Surrogate-model predictions

Crystal; Space group; Case; Method; Remark; Result
4H-SiC; P63mc; selenium atom occupying a carbon site next to the silicon vacancy; estimated HSE06; shallow levels aren't counted; thermodynamic 0/-1 level above the valence band 1.94 eV
cubic diamond (C); -; Lu at a C site paired with S in place of one C atom; surrogate HSE06; shallow levels aren't counted; transition level below conduction band (0/-1) 0.89 eV
cubic GaAs; -; O in place of one As atom beside La in place of one Ga atom; surrogate HSE06; -; E_B (neutral) 1.15 eV
sapphire (Al2O3); -; complex of La replacing an Al atom and P replacing an O atom; ML-predicted HSE06; -; neutral binding energy 0.5 eV
α-quartz SiO2; -; one B atom in place of a host Si atom immediately neighbouring the Si monovacancy; surrogate HSE06; -; energy lowering upon pairing, B_Si(-1) + v_Si(-3) → B_Si–v_Si(-4) -1.23 eV
ZrO2; P42/nmc; +4 state of interstitial Ta, tetragonal; ML-HSE06; -; hopping barrier for long-range diffusion 2.16 eV
cubic Sc2O3; -; vanadium at an interstitial site next to a scandium vacancy; ML-predicted hybrid DFT (HSE06); shallow levels aren't counted; (2+/3+) defect level above the top of the valence band 0.52 eV
anatase TiO2; I41/amd; lanthanum at a titanium site paired with strontium replacing a titanium atom; ML-estimated HSE06; shallow levels aren't counted; position of the 0/-1 level above the VBM 1.06 eV
BN; F-43m; As in place of one B atom next to Ni replacing a B atom; ML-predicted HSE06; shallow levels aren't counted; transition level above valence band (-1/-2) 4.99 eV
sinoite (Si2N2O); -; Na at an interstitial site and substitutional S on the O site side by side; ML-HSE06; -; charge-conserving binding energy for S_O(0) + Na_i(-1) → S_O–Na_i(-1) 0.97 eV
rhombohedral LaAlO3; R-3c; Ca_Al-Na_La complex; ML-estimated HSE06; shallow levels aren't counted; ε(+1/0) above the valence band maximum 0.39 eV
hexagonal La2O3; -; substitutional Ba on the La site and the C_O substitutional defect side by side; estimated HSE06; shallow levels aren't counted; ε(+3/+1) above the valence band maximum 3.05 eV
wurtzite AlN; -; Sc at an Al site next to Te at a N site; ML-predicted HSE06; shallow levels aren't counted; E_C − ε(+1/0) 0.66 eV
monoclinic HfO2; -; complex of a B_Hf substitution and a Ni interstitial; surrogate HSE06; shallow levels aren't counted; +2/+1 charge-state transition energy above the VBM 1.59 eV
wurtzite BeO; P63mc; substitutional Nb on the Be sublattice paired with interstitial Cr; estimated HSE06; -; neutral-state association energy 2.15 eV
Hf0.5Zr0.5O2 in hafnia's polar orthorhombic form, with Hf and Zr in alternate (001) planes; -; scandium in place of one hafnium atom next to a manganese interstitial; ML-HSE06; shallow levels aren't counted; transition level above valence band (+4/+3) 1.1 eV
SiGe, ordered as zinc blende (the real alloy is random); -; B_Si substitutional defect next to substitutional Au on the Si site; ML-predicted HSE06; shallow levels aren't counted; -1/-2 charge-state transition energy above the VBM 0.64 eV
zinc-blende GaP; -; nearest-neighbor pair of O replacing a P atom and Cl replacing a P atom; surrogate HSE06; shallow levels aren't counted; E_C − ε(+1/0) 0.5 eV
GaN; -; mobile interstitial Sn carrying total charge 0, wurtzite; surrogate r2SCAN; -; diffusion barrier 1.43 eV
wurtzite ZnO; P63mc; 1NN complex of one Mo atom in place of a host Zn atom with one Mo atom in place of a host Zn atom; estimated HSE06; -; pair binding energy at total charge +1 0.22 eV
hafnon, HfSiO4; -; one S atom in place of a host O atom next to substitutional Sn on the Si site; ML-HSE06; -; binding energy for S_O(+2) + Sn_Si(0) → S_O–Sn_Si(+2) 0.94 eV
monoclinic Ga2O3; -; vacant O site adjacent to Ca occupying one Ga site; ML-HSE06; -; binding energy (positive if they attract) (Ca_Ga(-1) + v_O(+2) → Ca_Ga–v_O(+1)) 1.34 eV
rutile SnO2; -; La atom occupying a Sn site beside Ag substituting for Sn; ML-HSE06; -; association energy for Ag_Sn(0) + La_Sn(-1) → Ag_Sn–La_Sn(-1) 0.87 eV
β-Si3N4; -; substitutional Y on the Si sublattice paired with a vacancy on the Si site; ML-HSE06; -; binding energy with pair and constituents neutral 2.53 eV